Formula & Symmetry & Case & Functional & Remark & Result \\
\hline
PbOS & P213 & S vacancy & ML-DD-RSH-CAM & further charges may be stable & (0/+) defect level above the top of the valence band 1.01 eV \\
Fm-3m TiC(100) on R-3c In5Cl9(11-20) & - & - & ML-r²SCAN+rVV10 with HSE06 band edges & this method failed a lab check & n-SBH 1.18 eV \\
Ca₇AgBi₁₂O₂₈ & C2, monoclinic & - & ML-r²SCAN+U & - & effective hole mass 6.7 m_0 \\
amorphous Mg52Zr37Si11 oxide & - & - & ML-r²SCAN & a learned potential made the glass & zero-frequency dielectric constant 14.9 \\